## Rb3FrF8 [#139]
ML-r2SCAN+U results
m_h* (DOS): 14.9 m₀

## ScBaMo2O8 [#119]
ML-r2SCAN results
m_h* (DOS): 6.2 m₀

## BaSr2I6 [#12]
ML-r2SCAN+rVV10 results
m_h* (DOS): 2.38 m₀

## Mg2WO5 [#14]
ML-r2SCAN+rVV10 results
m_h* (DOS): 7.3 m₀

## P18H6S3 [#4]
ML-r2SCAN+rVV10 results
m_h* (DOS): 2.32 m₀

## CsNiF6 [R-3]
ML-r2SCAN+U results
m_h* (DOS): 17.2 m₀

## KBaY(AlO3)2 [#160]
ML-r2SCAN results
m_h* (DOS): 3.69 m₀

## RbTlCeO4 [I4mm]
ML-r2SCAN results
m_h* (DOS): 7.0 m₀

## SrCo2CrO6 [#146]
ML-r2SCAN+U results
m_h* (DOS): 8.0 m₀

## K3Fe2O6 [#5]
ML-r2SCAN+U results
m_h* (DOS): 9.5 m₀

## Ba3Ca3GaAsO10 [#14]
ML-r2SCAN results
m_h* (DOS): 5.9 m₀

## Na2Ca3B5O8(SO4)2(OH)2I [#15]
ML-r2SCAN results
m_h* (DOS): 11.9 m₀

## C15H11Cl2NO2 [P-1]
ML-r2SCAN+rVV10 results
m_h* (DOS): 8.1 m₀

## Na3LaSb2Te6 [#12]
ML-r2SCAN+rVV10 results
m_h* (DOS): 2.71 m₀

## Rb2H2Br3F [Fmm2]
ML-r2SCAN results
m_h* (DOS): 4.5 m₀

## Li6PaSbS4O4 [#4]
ML-r2SCAN results
m_h* (DOS): 3.38 m₀

## C11H9F2P3Po [#8]
ML-r2SCAN+rVV10 results
m_h* (DOS): 5.6 m₀

## CaC2O4 [#2]
ML-r2SCAN results
m_h* (DOS): 9.1 m₀

## NiMg3O4 [#190]
ML-r2SCAN results
m_h* (DOS): 6.0 m₀

## CrHg3Ru4O22 [#156]
ML-r2SCAN+U results
m_h* (DOS): 13.2 m₀

## Ag4AsCl2F9 [#5]
ML-r2SCAN results
m_h* (DOS): 5.6 m₀

## Rb2ZnPbSe4 [#121]
ML-r2SCAN+rVV10 results
m_h* (DOS): 2.95 m₀

## B13H9ClCu2N4 [#2]
ML-r2SCAN+rVV10 results
m_h* (DOS): 6.9 m₀

## CuAmP2S6 [Cc]
ML-r2SCAN+rVV10 results
m_h* (DOS): 5.4 m₀

## Cu2HfO4 [#227]
ML-r2SCAN results
m_h* (DOS): 6.8 m₀

## Na2MgSnSe4 [I-42m]
ML-r2SCAN+rVV10 results
m_h* (DOS): 2.03 m₀

## LiCd2AlTe4 [#82]
ML-r2SCAN+rVV10 results
m_h* (DOS): 1.46 m₀

## Fr2AlSeTe2 [#12]
ML-r2SCAN+rVV10 results
m_h* (DOS): 2.65 m₀

## Lu11V5O28 [#12]
ML-r2SCAN results
m_h* (DOS): 8.4 m₀

## Rb21In3Ag3As11 [#194]
ML-r2SCAN+rVV10 results
m_h* (DOS): 6.2 m₀

## Sr2AgBiS4 [#10]
ML-r2SCAN+rVV10 results
m_h* (DOS): 1.79 m₀

## K2NaVO4 [#11]
ML-r2SCAN results
m_h* (DOS): 10.1 m₀